Predictions of a model fitted to DFT:

Calculations on Ir<sub>4</sub>SnS<sub>8</sub> (C2/m) with ML-DFT (r2SCAN) yield an electron effective mass of 1.03 m_e.

With ML-r2SCAN+rVV10, we obtain for C<sub>28</sub>H<sub>24</sub>HgN<sub>2</sub>O<sub>2</sub>S<sub>2</sub> (P-1) an electron effective mass of 6.2 m_e.

With ML-r2SCAN, without spin-orbit coupling, over all directions, we obtain for Nd<sub>2</sub>PbGe<sub>2</sub>S<sub>8</sub> (Cc) an electron effective mass of 1.81 m_e.

Calculations on FeMn<sub>3</sub>Mg<sub>14</sub>Ba<sub>4</sub>O<sub>24</sub> (Pnma) with ML-r2SCAN+U yield an electron effective mass of 12.0 m_e.

Calculations on Ca2ScTaO6 (C2/m) with ML-DFT (r2SCAN) yield an electron effective mass of 0.83 m_e.

Calculations on Sr<sub>3</sub>Sb<sub>2</sub>O<sub>8</sub> (P2<sub>1</sub>/c) with ML-DFT (r2SCAN) yield an electron effective mass of 0.49 m_e.

Calculations on RbCoTe<sub>2</sub>S<sub>8</sub> (P-1) with ML-r2SCAN+U yield an electron effective mass of 2.25 m_e.

With ML-r2SCAN+rVV10, we obtain for SrCs<sub>2</sub>Br<sub>3</sub>Cl (Immm) an electron effective mass of 0.40 m_e.

Calculations on LiK<sub>3</sub>B<sub>4</sub>Cl<sub>16</sub> (P4/mmm) with ML-DFT (r2SCAN) yield an electron effective mass of 1.30 m_e.

With ML-DFT (r2SCAN), we obtain for RuPdCl<sub>6</sub> (Cm) an electron effective mass of 6.8 m_e.

Calculations on Bi<sub>3</sub>Sn<sub>4</sub>PuRb<sub>4</sub>Se<sub>12</sub> (P2<sub>1</sub>) with ML-r2SCAN+rVV10 yield an electron effective mass of 5.7 m_e.

Calculations on RuOsAg<sub>2</sub>Cs<sub>2</sub>Cl<sub>12</sub> (C2/m) with ML-r2SCAN+rVV10 yield an electron effective mass of 11.9 m_e.

With ML-r2SCAN+U, we obtain for Cs<sub>9</sub>O<sub>10</sub> (P-1) an electron effective mass of 12.5 m_e.

With ML-r2SCAN+rVV10, we obtain for MnSn3Br8 (R-3m) an electron effective mass of 0.50 m_e.

Calculations on C<sub>12</sub>H<sub>28</sub>Cd<sub>3</sub>N<sub>30</sub>O<sub>2</sub> (C2) with ML-r2SCAN+rVV10 yield an electron effective mass of 2.9 m_e.

Calculations on TlLaSrSe<sub>3</sub> (Cmcm) with ML-r2SCAN+rVV10 yield an electron effective mass of 0.84 m_e.

With ML-r2SCAN+U, we obtain for Li2FeTe2O8 (P-1) an electron effective mass of 0.54 m_e.

With ML-r2SCAN+U+rVV10, we obtain for CoCsRbBr<sub>4</sub> (P2<sub>1</sub>/m) an electron effective mass of 31 m_e.

With ML-r2SCAN+U, we obtain for PdMg<sub>6</sub>O<sub>8</sub> (C2) an electron effective mass of 1.68 m_e.

With ML-r2SCAN+rVV10, we obtain for Bi<sub>3</sub>SbS<sub>6</sub> (Pc) an electron effective mass of 0.40 m_e.

With ML-r2SCAN+rVV10, we obtain for ReO<sub>3</sub>F (P2<sub>1</sub>/c) an electron effective mass of 4.9 m_e.

Calculations on Ce<sub>2</sub>H<sub>2</sub>IBr<sub>3</sub> (P3m1) with ML-r2SCAN+rVV10 yield an electron effective mass of 32 m_e.

With ML-r2SCAN+rVV10, we obtain for Cd<sub>2</sub>TlLiTe<sub>4</sub> (I-42m) an electron effective mass of 0.129 m_e.

Calculations on PbBiSnIn<sub>2</sub>Tl<sub>2</sub>I<sub>11</sub> (Cc) with ML-r2SCAN+rVV10 yield an electron effective mass of 0.65 m_e.

With ML-r2SCAN+rVV10, we obtain for UY<sub>2</sub>K<sub>2</sub>S<sub>6</sub> (Pbcm) an electron effective mass of 8.8 m_e.

With ML-r2SCAN+rVV10, we obtain for Sr<sub>3</sub>Si<sub>4</sub>As<sub>6</sub> (P2<sub>1</sub>/m) an electron effective mass of 0.41 m_e.

With ML-DFT (r2SCAN), we obtain for LaCaBSeO<sub>2</sub> (Cmcm) an electron effective mass of 1.02 m_e.

Calculations on RhSc<sub>17</sub>Cu<sub>18</sub>O<sub>36</sub> (P-3m1) with ML-DFT (r2SCAN) yield an electron effective mass of 2.47 m_e.

With ML-r2SCAN+rVV10, we obtain for Ga<sub>2</sub>Ca<sub>3</sub>S<sub>13</sub> (P-1) an electron effective mass of 1.41 m_e.

Calculations on Tl<sub>4</sub>NaK<sub>4</sub>Se<sub>6</sub>Cl<sub>5</sub> (Pm) with ML-DFT (r2SCAN) yield an electron effective mass of 0.41 m_e.

With ML-DFT (r2SCAN), we obtain for V<sub>2</sub>K<sub>3</sub>AsO<sub>8</sub> (P1) an electron effective mass of 9.6 m_e.

With ML-DFT (r2SCAN), we obtain for Zr<sub>2</sub>Sm<sub>2</sub>P<sub>2</sub>S<sub>11</sub> (C2) an electron effective mass of 1.99 m_e.